Ti₂Mg₅B₉N₇ in I4₁/amd, no. 141
functional: ML-DFT-HSE06
predicted band gap: 0.00 eV

amorphous Ta0.7La0.3O1.89N0.21 on GaN
functional: ML-r2SCAN with hybrid band edges
remark: a learned potential made the glass; this method failed a lab check
electron barrier: 1.31 eV

Ti₂CaO₅ in Cmcm, no. 63, substitutional Au impurity at the Ca site, in the growth limit that most favours this defect
functional: ML-r2SCAN with HSE06 band edges
remark: further charges may be stable
formation energy with Fermi level in mid gap: 1.33 eV

HfCrMnO₇ in P3̄1c, no. 163, substitutional Al impurity at the Mn site
functional: ML-DFT-HSE06
remark: further charges may be stable
transition level above valence band (0/-1): 0.90 eV

V₃₁YC₃₂ in Pm3̄m, no. 221
functional: ML-DFT-r2SCAN
predicted band gap: 0.00 eV

C49-type TiSi₂(111) covered by Be(0001)
functional: ML-r2SCAN+rVV10
remark: this method failed a lab check
work of separation: 2.18 J/m²

Ge–Te–S glass (61 at.% Ge, 23 at.% Te and 16 at.% S)
functional: ML-r2SCAN+rVV10
remark: a learned potential made the glass
formation energy: 0.04 eV/atom

Ga₆Zr₃Hf₃C₁₀ in P4₂/mnm, no. 136
functional: ML-DFT-r2SCAN
predicted band gap: 0.00 eV